Surrogate-model predictions

A Fe$_\text{Hf}$-Zr$_\text{Hf}$ pair in monoclinic hafnium oxide was studied in estimated HSE06 hybrid DFT, where its complex binding energy (isolated defects minus complex) for neutral defects equals 0.03 eV.